ML-DFT (r2SCAN) predicts that the (F_Nb + Nb_F) defect complex in F$_6$NbSr (R-3m, #166) (charge: 0) has an energy cost of swapping two nearby atoms of 5.52 eV.

ML-DFT (r2SCAN) gives PtHf on top of a-SiO$_2$ (remark: a learned potential made the glass; this method failed a lab check) a WF_eff of 3.84 eV.

ML-r2SCAN+rVV10 predicts that the Co$_2$MnSi (111)/ZnSiN$_2$ (010) interface (remark: this method failed a lab check) has a separation work of 2.76 J/m2.

ML-r2SCAN+rVV10 gives the VO(OH) bilayer (remark: this method failed a lab check) an interfacial work of separation of 0.787 J/m2.

ML-DFT (r2SCAN) predicts that amorphous Si34S66 (remark: a learned potential made the glass) has a DC dielectric constant of 4.75.

ML-DFT (r2SCAN) gives AcNbO$_4$ (P2/c, #13) a r2SCAN high-frequency relative permittivity of 4.36.

ML-DFT (r2SCAN) gives the (20-21) surface plane of Au$_3$PuSi$_2$ (P6/mmm, #191) a γ$_{surf}$ of 0.89 J/m2.

ML-DFT (r2SCAN) predicts that the (30-32) surface plane of PdScSn (P-62m, #189) has a work function of 4.02 eV.